ML-r2SCAN+U predicts that Cs4Ni3F10 (Cmce) has a predicted band gap of 4.94 eV.
ML-r2SCAN+U gives YCu3AlTc3O12 (R-3) a hole mass of 3.5 m_e.